Surrogate-model predictions

## TiN(001) on Ta2O5(111)
ML-estimated r²SCAN+rVV10 results
remark: this method failed a lab check: a work of adhesion's change between two substrates
work of interfacial separation per unit area: 1.1 J/m2

## cubic ZrOS(110)/tetragonal Cu2HgGeS4(001)
ML-estimated r²SCAN+rVV10 results
interface separation energy: 0.57 J/m2

## trigonal ZrTe2(0001)/trigonal NiTe2(0001)
ML-estimated r²SCAN+rVV10 results
interface separation energy: 0.44 J/m2

## P63/mmc Ti2GaC(0001) on P-3m1 SrMg2Sb2(0001)
ML-estimated r²SCAN+rVV10 results
remark: this method failed a lab check: work of separation
interface separation energy: 2.26 J/m2